These calculated values have been blurred a little, so none is exact

| compound | symmetry | system | theory | remark | result |
|---|---|---|---|---|---|
| polar orthorhombic HfO2 | - | nearest-neighbour pair of N occupying one O site and one Sc atom in place of a host Hf atom | approximate HSE06 | - | binding energy (attraction positive) for N_O(+1) + Sc_Hf(-1) → N_O–Sc_Hf(0) 0.53 eV |
| HfZrO4 | Pc | Ga on Hf's site next to Ga on Hf's site, an ordered alloy | approximate HSE06 | the host may rearrange around Ga_Hf–Ga_Hf(+1); a lower state of Ga_Hf–Ga_Hf(+1) may be missing; the host may rearrange around Ga_Hf(+1) | complex binding energy, Ga_Hf(0) + Ga_Hf(+1) → Ga_Hf–Ga_Hf(+1) 1.61 eV |
| wurtzite GaN | - | one S atom in place of a host N atom as a nearest neighbour of the Si_Ga substitutional defect | approximate HSE06 | - | binding energy (positive if they attract) (S_N(+1) + Si_Ga(+1) → S_N–Si_Ga(+2)) -0.75 eV |
| wurtzite AlN | - | complex of B at an Al site and Li in place of one Al atom | approximate HSE06 | - | binding energy (Fermi level at the conduction band's bottom) 0.06 eV |
| β-Si3N4 | - | Mg replacing a Si atom beside Mg substituting for Si | approximate HSE06 | Mg_Si–Mg_Si(-4) may not be converged | binding energy evaluated at the conduction band's bottom -2.31 eV |
| α-Al2O3 | - | nearest-neighbour configuration of a single O interstitial and an extra O atom between lattice sites | approximate HSE06 | - | neutral binding energy 0.32 eV |
| germanium | - | Bi on Ge's site next to interstitial H | approximate HSE06 | - | binding energy for all-neutral constituents 1.17 eV |
| zinc-blende BAs | - | C on As's site next to a vacancy of B | approximate HSE06 | - | binding energy of the complex formed via C_As(-1) + v_B(0) → C_As–v_B(-1) 0.45 eV |
| bixbyite In2O3 | - | substitutional Ge on the In site in the first coordination shell of F at an interstitial site | approximate HSE06 | Ge_In–F_i can rearrange into a lower defect; F_i can rearrange into a lower defect | binding energy (positive if they attract) (between neutral defects) 2.89 eV |
| hexagonal La2O3 | - | H_i-H_i pair | approximate HSE06 | - | binding energy (positive if they attract) (Fermi level at the conduction band's bottom) -0.05 eV |
| rock-salt MgO | - | 1NN complex of Na at a site normally held by Mg with a single B atom replacing Mg | approximate HSE06 | - | binding energy with the Fermi level at mid-gap 0.91 eV |
| α-quartz GeO2 | P3121 | Hf atom occupying a Ge site paired with Hf on the Ge site | approximate HSE06 | - | Fermi-level-dependent binding energy at the host's own trapped hole's level 0.08 eV |
| α-quartz SiO2 | P3221 | B replacing a Si atom paired with interstitial Cu | approximate HSE06 | - | E_B (neutral) 5.88 eV |
| 2H-WSe2 | - | substitutional Nb on the W site adjacent to a vacant W site | approximate HSE06 | - | energy released by the reaction Nb_W(-1) + v_W(-1) → Nb_W–v_W(-2) -0.47 eV |
| monoclinic Ga2O3 | - | Hf on Ga's site next to S on O's site | approximate HSE06 | - | binding energy associated with Hf_Ga(+1) + S_O(0) → Hf_Ga–S_O(+1) -0.95 eV |
| rhombohedral LaAlO3 | - | vacancy left by a missing O atom and F on the O sublattice side by side | approximate HSE06 | - | defect-pair binding energy for F_O(+1) + v_O(0) → F_O–v_O(+1) -0.23 eV |
| CuAu-I ordered InGaAs2 | P-4m2 | Zn_Ga-V_Ga pair, an ordered alloy | approximate HSE06 | Zn_Ga–v_Ga(-1) can rearrange into a lower defect; Zn_Ga–v_Ga can rearrange into a lower defect; v_Ga can rearrange into a lower defect | complex binding energy for total charge -1 -0.18 eV |
| cubic GaAs | - | B_Ga-Zn_Ga complex | approximate HSE06 | - | binding energy (attraction positive) for B_Ga(0) + Zn_Ga(-1) → B_Ga–Zn_Ga(-1) -0.12 eV |
| cuprite Cu2O | - | Zn on Cu's site next to Zn on Cu's site | approximate HSE06 | - | fixed-charge binding energy (q = +2) -0.67 eV |
| silicon | - | nearest-neighbor pair of a tin atom occupying a silicon site and selenium at a silicon site | approximate HSE06 | - | binding energy in the neutral charge state 0.07 eV |
| zinc-blende InP | - | silicon atom occupying an indium site paired with an extra, interstitial hydrogen atom | approximate HSE06 | - | pair binding energy (Si_In(+1) + H_i(-1) → Si_In–H_i(0)) 0.65 eV |
| wurtzite ZnO | - | nearest-neighbour pair of an empty Zn lattice site and the N-on-O substitution | approximate HSE06 | N_O–v_Zn can rearrange into a lower defect | binding energy for all-neutral constituents 2.3 eV |
| tetragonal SrTiO3 | - | complex of the Ti monovacancy and F on the O sublattice at nearest-neighbour separation | approximate HSE06 | sensitive to the host's soft mode; the perfect host can distort, which the reference lacks; F_O–v_Ti can rearrange into a lower defect; v_Ti can rearrange into a lower defect | Fermi-level-dependent binding energy at the conduction band's bottom 0.62 eV |
| monoclinic ZrO2 | P21/c | Mg atom occupying a Zr site paired with a N atom occupying an O site | approximate HSE06 | - | neutral-state association energy 2.85 eV |
| hafnon, HfSiO4 | - | complex of a vacant Si site and interstitial H | approximate HSE06 | the host may rearrange around v_Si–H_i(0); v_Si can rearrange into a lower defect | binding energy (positive if they attract) (v_Si(-1) + H_i(+1) → v_Si–H_i(0)) 2.47 eV |
| bulk hexagonal BN | - | complex of the Si_B substitutional defect and the C_N substitutional defect at nearest-neighbour separation | approximate HSE06 | C_N–Si_B(-2) may not be converged | binding energy (positive if they attract) (C_N(-1) + Si_B(-1) → C_N–Si_B(-2)) 0.12 eV |
| diamond | - | S_C substitution next to substitutional Si on the C sublattice | approximate HSE06 | - | binding energy for E_F pinned at the conduction band's bottom 0.43 eV |
| zinc-blende CdTe | F-43m | Ga_Cd-P_Te complex | approximate HSE06 | - | E_B (neutral) 1.87 eV |
| InGaZnO4 | P2/m | N occupying one O site immediately neighbouring the N-on-O substitution, an ordered alloy | approximate HSE06 | N_O–N_O(+3) may not be converged | equilibrium binding energy at mid-gap 1.39 eV |
| rutile SnO2 | P42/mnm | antimony substituting for tin paired with a Sb_Sn substitution | approximate HSE06 | - | binding energy for all-neutral constituents -0.7 eV |
| 4H-SiC | - | P-on-C substitution immediately neighbouring the C monovacancy | approximate HSE06 | - | binding energy of the complex formed via P_C(+1) + v_C(-2) → P_C–v_C(-1) 1.67 eV |
| bulk 2H-MoS2 | - | Ta-on-Mo substitution and one C atom in place of a host S atom side by side | approximate HSE06 | - | equilibrium binding energy at mid-gap -0.49 eV |